1. Zr5Pb3 on Ge(001): ML-DFT-r2SCAN interface energy per unit area -0.35 J/m²
2. CuGa2 contact to InP(001): ML-DFT-r2SCAN interface energy per unit area 0.57 J/m²
3. Ga on diamond(001): ML-DFT-r2SCAN interface energy per unit area 3.77 J/m²
4. Zr3Au on Si(111), with segregated Ga: ML-DFT-r2SCAN interface energy per unit area -0.37 J/m²
5. CrSi contact to 4H-SiC(000-1): ML-DFT-r2SCAN interface energy per unit area 2.34 J/m²
6. TiNi contact to Si(110): ML-DFT-r2SCAN interface energy per unit area -0.19 J/m²
7. TaCr2 contact to AlAs(001): ML-DFT-r2SCAN interface energy per unit area 1.35 J/m²
8. Au3Cu contact to Ge(110): ML-DFT-r2SCAN interface energy per unit area 0.59 J/m²
9. Rh contact to β-Ga2O3(001): ML-DFT-r2SCAN interface energy per unit area 2.34 J/m²
10. Pt2Si contact to c-BN(110): ML-DFT-r2SCAN interface energy per unit area 3.73 J/m²
11. TiIr3 on Si(110), with segregated P: ML-DFT-r2SCAN interface energy per unit area -0.37 J/m²
12. AgZn contact to ZnTe(110): ML-DFT-r2SCAN interface energy per unit area 0.74 J/m²
13. Tb on BeTe(110): ML-DFT-r2SCAN interface energy per unit area -1.88 J/m²
14. TiPdGe on GaN(10-10): ML-DFT-r2SCAN interface energy per unit area 0.78 J/m²
15. Sr5Ge3 contact to InP(001): ML-DFT-r2SCAN interface energy per unit area -0.76 J/m²
16. CaGe2 contact to Ga2AsP(001): ML-DFT-r2SCAN interface energy per unit area -0.19 J/m²
17. Zr2Ga contact to InGaP2(110): ML-DFT-r2SCAN interface energy per unit area -0.50 J/m²
18. TaB contact to InGaAs2(001): ML-DFT-r2SCAN interface energy per unit area 1.89 J/m²
19. Sc5Si3 contact to ZnO(0001): ML-DFT-r2SCAN interface energy per unit area -4.62 J/m²
20. HfPd3 on AlN(10-10): ML-DFT-r2SCAN interface energy per unit area 2.23 J/m²
21. FeGe contact to Si(110): ML-DFT-r2SCAN interface energy per unit area 1.30 J/m²
22. Zr3Ir contact to O-terminated diamond(111): ML-DFT-r2SCAN interface energy per unit area -6.05 J/m²
23. Rh2Ge contact to GaP(110): ML-DFT-r2SCAN interface energy per unit area 0.48 J/m²
24. Ni2Ga3 contact to Ga2AsSb(110): ML-DFT-r2SCAN interface energy per unit area 0.96 J/m²